Estimated by a model fitted to DFT

{"formula": "rhombohedral KDyS₂(101̄1)/orthorhombic germanium selenide (100) interface", "xc": "ML-predicted r2SCAN+rVV10", "interface separation energy [J/m^2]": 0.36}
{"formula": "rhombohedral aluminum fluoride (112̄0)/monoclinic HgCdO₂(111̄) interface", "xc": "ML-predicted r2SCAN+rVV10", "interface separation energy [J/m^2]": 0.66}
{"formula": "orthorhombic nickel germanide (001)/hexagonal Pt₂Si₃(0001) interface", "xc": "ML-predicted r2SCAN+rVV10", "interface separation energy [J/m^2]": 2.27}
{"formula": "413 MAX phase AlTi₄N₃(0001)/cubic Ba₃SnO(111) interface", "xc": "ML-predicted r2SCAN+rVV10", "interface separation energy [J/m^2]": 2.46}
{"formula": "orthorhombic BaAu₂P₄(001)/hexagonal neodymium oxide (0001) interface", "xc": "ML-predicted r2SCAN+rVV10", "interface separation energy [J/m^2]": 0.86}
{"formula": "α-Pt₂Si(100)/cubic LaPd₃(100) interface", "xc": "ML-predicted r2SCAN+rVV10", "interface separation energy [J/m^2]": 3.23}
{"formula": "orthorhombic dicalcium silicide (001)/orthorhombic strontium metavanadate (001) interface", "xc": "ML-predicted r2SCAN+rVV10", "interface separation energy [J/m^2]": 1.12}
{"formula": "rhombohedral arsenic(0001)/rhombohedral LaCuO₂(011̄2) interface", "xc": "ML-predicted r2SCAN+rVV10", "remark": "this method failed a lab check: work of separation", "interface separation energy [J/m^2]": 0.42}
{"formula": "P63/mmc WB2(0001) on P-3c1 Mg4Ta2O9(0001)", "xc": "ML-predicted r2SCAN+rVV10", "remark": "this method failed a lab check: work of separation", "interface separation energy [J/m^2]": 2.19}
{"formula": "zircon-type calcium chromate (110)/orthorhombic silver selenate (001) interface", "xc": "ML-predicted r2SCAN+rVV10", "interface separation energy [J/m^2]": 0.9}
{"formula": "rhombohedral arsenic(0001)/β-BaO₂H₂(001) interface", "xc": "ML-predicted r2SCAN+rVV10", "remark": "this method failed a lab check: work of separation", "interface separation energy [J/m^2]": 0.33}
{"formula": "Fm-3m Pd(100) on Fm-3m LiF(100)", "xc": "ML-predicted r2SCAN+rVV10", "remark": "this method failed a lab check: work of separation", "interface separation energy [J/m^2]": 0.54}
{"formula": "hexagonal lead iodide (0001) [4H polytype]/rhombohedral lanthanum aluminate (0001) interface", "xc": "ML-predicted r2SCAN+rVV10", "interface separation energy [J/m^2]": 0.3}
{"formula": "Pm-3m LiTl(100) on Fm-3m NdTe(100)", "xc": "ML-predicted r2SCAN+rVV10", "interface separation energy [J/m^2]": 0.89}
{"formula": "C2/c LuNbO4(110) on P42/mnm SnO2(110)", "xc": "ML-predicted r2SCAN+rVV10", "interface separation energy [J/m^2]": 1.17}
{"formula": "Pm-3m TiTc(110) on Aea2 Si2CN4(100)", "xc": "ML-predicted r2SCAN+rVV10", "remark": "this method failed a lab check: work of separation", "interface separation energy [J/m^2]": 2.54}
{"formula": "trigonal platinum disulfide (0001)/hexagonal aluminum nitride (0001)A interface", "xc": "ML-predicted r2SCAN+rVV10", "interface separation energy [J/m^2]": 1.49}
{"formula": "hexagonal titanium diboride (101̄1)/cubic PmPo(100) interface", "xc": "ML-predicted r2SCAN+rVV10", "interface separation energy [J/m^2]": 1.69}
{"formula": "P4/mmm FeNi(101) on P42/mnm CrO2(110)", "xc": "ML-predicted r2SCAN+rVV10", "interface separation energy [J/m^2]": 1.92}
{"formula": "P213 CoSi(111) on R-3m Tl2O(0001)", "xc": "ML-predicted r2SCAN+rVV10", "remark": "this method failed a lab check: work of separation", "interface separation energy [J/m^2]": 1.5}
{"formula": "cubic LaMg₂(111)/hexagonal titanium(0001) interface", "xc": "ML-predicted r2SCAN+rVV10", "interface separation energy [J/m^2]": 2.58}
{"formula": "I4/mmm Y2BiO2(101) on P63/mcm Mn5Ge3(10-10)", "xc": "ML-predicted r2SCAN+rVV10", "interface separation energy [J/m^2]": 1.23}
{"formula": "calcium(001) coating on lithium phosphate (110) (lithiophosphate type)", "xc": "ML-predicted r2SCAN+rVV10", "remark": "this method failed a lab check: a work of adhesion's change between two substrates", "work of interfacial separation per unit area [J/m^2]": 0.66}
{"formula": "tetragonal titanium aluminide (001)/orthorhombic iron diphosphide (001) interface", "xc": "ML-predicted r2SCAN+rVV10", "remark": "this method failed a lab check: work of separation", "interface separation energy [J/m^2]": 4.85}